Properties predicted by machine learning (not calculations):

| formula | theory | remark | electron barrier height [eV] |
|---|---|---|---|
| ML PtS2 on a Sc(0001) electrode | ML-r2SCAN+rVV10 with HSE06 band edges | this method failed a lab check | 1.75 |